Neural-network predictions for real and hypothetical materials

Cr₂Gd₂BaO₇ (#139) by ML-r2SCAN+U and HSE06 → strongest infrared line 393 cm-1
Ca₇Ba₆F₂₆ (#1) by ML-r2SCAN → strongest infrared line 246 cm-1
BiAgCs₂ (#63) by ML-r2SCAN+rVV10 and r2SCAN → strongest infrared line 101 cm-1
Ir₂TiRb₄O₁₂ (#1) by ML-r2SCAN+U and HSE06 → strongest infrared line 673 cm-1